BaMgZnF₆ [P3̄1c, #163], palladium-on-fluorine substitution (Pd_F); ML-r2SCAN with HSE06 band edges (remark: further charges may be stable); (+/0) donor level above the valence band 3.13 eV